Estimates, from a fitted model

Columns: ML-estimated enthalpy of formation [eV atom⁻¹]; ML-estimated Debye characteristic temperature [kelvin]; ML-estimated thermal conductivity [W/(m K)]; ML-estimated highest optical phonon frequency [cm⁻¹]; ML-estimated volume per atom [Å³]
Ga2H8Mg = 0.00 273 4.43 2115 13.66
GdHoO3 = -3.86 399 2.40 618 14.24
Ca3I2O5Sm2 = -3.20 283 2.23 583 20.0
BrHgI7K2Pd = -0.75 99.6 0.381 221 38.5
MoO4Sn = -1.94 531 7.5 772 11.63
BiTe3Tm = -0.80 171 0.84 153 32.6
Cl6Cs3Tl = -1.75 115 0.53 275 34.7
AsCaKO4 = -2.41 400 2.85 873 15.13
CsF4La = -3.98 247 1.97 363 18.89
RbTi6Co10Sn = -0.34 364 6.2 352 14.17
Sr2Pt(OH)8 = -1.51 355 1.36 2840 9.67
FeF4 = -2.03 291 2.75 675 12.87
Ba3CoGa6La6Se22 = -1.60 217 0.68 271 26.9
P6222 Co2Rh = -0.01 426 79 250 12.18
HMnO4 = -0.99 280 3.25 1833 12.39
BaP6Pd4 = -0.67 314 2.89 434 18.20